Compound  Space group  Case  Functional  Remark  Result
orthorhombic SiTe2Se2  Pca21  -  ML-HSE06 hybrid DFT  -  estimated bandgap 1.3 eV
orthorhombic La2GeSi  Amm2  -  ML-r2SCAN, quasi-harmonic to first order  -  αV/3 at 300 K (r2SCAN) 11 10⁻⁶/K
ErMg3Al7  R-3c  -  ML-r2SCAN meta-GGA  -  electrical resistivity at 300 K 16 μΩ-cm
Ho3Zr7Al21Ga2  C2/m  (110) surface  ML-r2SCAN meta-GGA  -  electron work function 4.1 eV
tetragonal CaMnAsF  P4/nmm  (100) face, from the bulk band edges  ML-HSE06 hybrid DFT  -  ionization potential (IP) 3.9 eV
tetragonal Pt2Si(101)/cubic SrF2(111) interface  -  -  ML-r2SCAN+rVV10 with HSE06 band edges  this method failed a lab check  Schottky barrier height for electrons 3.8 eV
orthorhombic ZnSiN2  Pmc21  (010) face  ML-r2SCAN meta-GGA  -  ionization potential (IP) 5.4 eV
Ga10Sn5Rh6O9  P3m1  -  ML-r2SCAN meta-GGA  -  estimated bandgap 0.0 eV